Surrogate-model predictions for real and hypothetical materials

At the ML-r2SCAN meta-GGA level, tetragonal Cu12As3Ir [P4/mmm] shows a reflectance (650 nm) of 63.5 %. At the ML-r2SCAN meta-GGA level, rhombohedral La2Fe2Zn15 [R-3m] shows a reflectance (650 nm) of 63.7 %. At the ML-r2SCAN+rVV10 level, Ba2PdSi3Bi4 [P-4m2] shows a reflectance (650 nm) of 52.7 %. According to ML-r2SCAN meta-GGA, orthorhombic BaPd2Si [Pnma] has a reflectance (650 nm) of 49.5 %. At the ML-r2SCAN meta-GGA level, ZnAl3 [I422] shows a reflectance (650 nm) of 83.3 %. At the ML-r2SCAN meta-GGA level, monoclinic La3Nb2Sn8Rh3 [Cm] shows a reflectance (650 nm) of 53.3 %. At the ML-r2SCAN meta-GGA level, hexagonal Tl2SiI [P6_3/mmc] shows a reflectance (650 nm) of 39.6 %. At the ML-r2SCAN meta-GGA level, stage-2 lithiated graphite (LiC12) shows a reflectance (650 nm) of 29.1 %. According to ML-r2SCAN meta-GGA, BaCa6AlPt15Au18 [R-3m] has a reflectance (650 nm) of 58.8 %. According to ML-r2SCAN meta-GGA, Au2TiAl [Fm-3m] has a reflectance (650 nm) of 46.2 %. According to ML-r2SCAN meta-GGA, hexagonal CeIrCoH2 [P6_3/mmc] has a reflectance (650 nm) of 54.0 %. According to ML-r2SCAN meta-GGA, tetragonal ZrSb2Al [P4/mmm] has a reflectance (650 nm) of 54.3 %. At the ML-r2SCAN meta-GGA level, trigonal SrHf4In5Sn10 [P3m1] shows a reflectance (650 nm) of 63.3 %. At the ML-r2SCAN meta-GGA level, monoclinic Pt5In [C2/m] shows a reflectance (650 nm) of 69.2 %. At the ML-r2SCAN meta-GGA level, MgO2Pu2 [Pmmn] shows a reflectance (650 nm) of 45.4 %. According to ML-r2SCAN meta-GGA, trigonal TiAgB [P3m1] has a reflectance (650 nm) of 59.2 %. At the ML-r2SCAN meta-GGA level, TaRhIr [Imm2] shows a reflectance (650 nm) of 56.3 %. At the ML-r2SCAN meta-GGA level, monoclinic Sr2AgPt6 [C2/m] shows a reflectance (650 nm) of 61.2 %. At the ML-r2SCAN+rVV10 level, Ba6MoN2 [R-3] shows a reflectance (650 nm) of 35.6 %. At the ML-r2SCAN+rVV10 level, Bi3Sb5As5Se2 [P-1] shows a reflectance (650 nm) of 60.6 %. At the ML-r2SCAN meta-GGA level, orthorhombic Ca4Pt3Au [Pmm2] shows a reflectance (650 nm) of 47.7 %. At the ML-r2SCAN meta-GGA level, hexagonal ScMgRb [P-62m] shows a reflectance (650 nm) of 55.2 %. At the ML-r2SCAN meta-GGA level, orthorhombic HfNbMg [Amm2] shows a reflectance (650 nm) of 61.7 %. According to ML-r2SCAN meta-GGA, orthorhombic Mg6TaSi5 [Immm] has a reflectance (650 nm) of 54.1 %.